{"formula": "Pt7CaAs2", "sg": "I4/mmm", "xc": "ML-r2SCAN meta-GGA", "formation enthalpy [eV/atom]": -0.4}
{"formula": "CeFe2S5", "sg": "Pbam", "xc": "ML-HSE06 hybrid DFT", "formation enthalpy [eV/atom]": -1.1}
{"formula": "Bi4Ba3Sb2", "sg": "P-1", "xc": "ML-r2SCAN+rVV10", "formation enthalpy [eV/atom]": -0.8}
{"formula": "Ca2MgZrFe6As9Au15", "sg": "C2", "xc": "ML-r2SCAN+rVV10", "formation enthalpy [eV/atom]": -0.3}